A fitted model's guesses for possibly hypothetical materials (not calculations):

K2O6SbTa in Fm-3m, Ar in an interstitial position
functional: an ML model of the study of a defect (r²SCAN, against HSE06's band edges)
remark: further charges may be stable
energy of formation of the defect with the Fermi energy at the gap centre, in the growth limit that favours it: 7.25 eV